Estimated by a model fitted to DFT

* TmTl(100)/CaO2(001): ML-predicted r²SCAN+rVV10 (remark: this method failed a lab check: work of separation) work of interfacial separation 6.7 J/m2
* TaRu(111)/cubic ZrO2(111): ML-predicted r²SCAN+rVV10 (remark: this method failed a lab check: work of separation) work of interfacial separation 1.9 J/m2
* bcc W(110)/hexagonal CdS(10-10): ML-predicted r²SCAN+rVV10 (remark: this method failed a lab check: work of separation) work of interfacial separation 2 J/m2
* Pm-3n Cr3Si(110) on Cmcm ZrGe2(010): ML-predicted r²SCAN+rVV10 work of interfacial separation 4.4 J/m2